Estimated by a model fitted to DFT

bcc W (100) on trigonal Ag2F (10-10) by ML-r2SCAN+rVV10 → ideal work of separation (W_sep) 3.2 J m⁻²
Pm-3m BaSnO3(110) on Fm-3m NaBr(110) by ML-r2SCAN+rVV10 → ideal work of separation (W_sep) 0.97 J m⁻²
trigonal Ti6O (0001) on cubic YSb (100) by ML-r2SCAN+rVV10 → ideal work of separation (W_sep) 2.34 J m⁻²
I4/mmm In(101) on Fm-3m ThP(100) by ML-r2SCAN+rVV10 → ideal work of separation (W_sep) 1.19 J m⁻²
tetragonal TiAl3 (101) on hexagonal Ni3N (0001) by ML-r2SCAN+rVV10 → ideal work of separation (W_sep) 4.33 J m⁻²
hexagonal Pr (0001) on cubic Cs2TeBr6 (111) by ML-r2SCAN+rVV10 (remark: this method failed a lab check: work of separation) → ideal work of separation (W_sep) 1.62 J m⁻²
rhombohedral B13C2 (01-15) on orthorhombic Y3Ge5 (001) by ML-r2SCAN+rVV10 → ideal work of separation (W_sep) 2.66 J m⁻²
tetragonal CoSn2 (110) on hcp Tl (10-11) by ML-r2SCAN+rVV10 → ideal work of separation (W_sep) 1.23 J m⁻²
tetragonal TiAl (101) on WC-type MoP (10-10) by ML-r2SCAN+rVV10 → ideal work of separation (W_sep) 3.44 J m⁻²
hexagonal Nb3S4 (11-20) on hexagonal Re (10-10) by ML-r2SCAN+rVV10 → ideal work of separation (W_sep) 2.5 J m⁻²
Na(110) on CaTiO3(100) (orthorhombic perovskite structure) by ML-r2SCAN+rVV10 (remark: this method failed a lab check: a work of adhesion's change between two substrates) → separation work 0.76 J m⁻²
CoAl(110) on La2SiO5(100) (X1 oxyorthosilicate structure) by ML-r2SCAN+rVV10 (remark: this method failed a lab check: a work of adhesion's change between two substrates) → separation work 1.05 J m⁻²
trigonal HfS2 (0001) on rhombohedral Ca2Pt3O8 (0001) by ML-r2SCAN+rVV10 → ideal work of separation (W_sep) 0.57 J m⁻²
R-3m CdCN2(01-12) on R-3m NaHoS2(10-14) by ML-r2SCAN+rVV10 → ideal work of separation (W_sep) 0.52 J m⁻²
bcc V (100) on anti-ThCr2Si2-type La2BiO2 (101) by ML-r2SCAN+rVV10 → ideal work of separation (W_sep) 2.23 J m⁻²
P42/mnm NiF2(100) on P4/nmm SrHCl(001) by ML-r2SCAN+rVV10 → ideal work of separation (W_sep) 0.33 J m⁻²